compound, symmetry, system, theory, remark, result
Cu(111)–1L-WSSe (S side down) interface, -, -, ML-r2SCAN+rVV10 with HSE06 band edges, this method failed a lab check, Schottky barrier height for electrons 0.43 eV
Zr₁₅Cu₆GeIr₃Au, "P6̄m2, no. 187", -, ML-r2SCAN, -, bulk modulus B0 132 GPa
YPd2Al5, Immm, -, "ML-r2SCAN, from the Fermi surface", -, mean plasma frequency 5.17 eV
CdSrS₂, "P4₃2₁2, no. 96", "cadmium self-interstitial, at the defect's most favorable μ limit", ML-r2SCAN+rVV10 with HSE06 band edges, further charges may be stable, formation energy with the Fermi level at midgap 0.93 eV
Ga₃N₄, "Pbam, no. 55", -, ML-r2SCAN+rVV10, -, predicted E_gap 0.51 eV
amorphous Si67Al33 oxynitride with 40% N, -, -, ML-r2SCAN, a learned potential made the glass, predicted electronic gap counting tail states 3.60 eV
a-Si₀.₈₂Ca₀.₁₈O₀.₇₃N₀.₇₃, -, -, ML-r2SCAN with HSE06's shift, a learned potential made the glass; this method failed a lab check, predicted optical band gap Eg from the Tauc plot 5.13 eV
"Zn₀.₅Cd₀.₂₅Mg₀.₂₅S₀.₆₈₇₅Se₀.₃₁₂₅/SiGe (Ge fraction 0.75), (001) orientation, at the in-plane lattice constant of Si₀.₇₈₁₂₅Ge₀.₂₁₈₇₅", -, -, ML-HSE06 + spin-orbit coupling, this method failed a lab check, valence band lineup (Zn₀.₅Cd₀.₂₅Mg₀.₂₅S₀.₆₈₇₅Se₀.₃₁₂₅ measured from Si₀.₂₅Ge₀.₇₅) -1.82 eV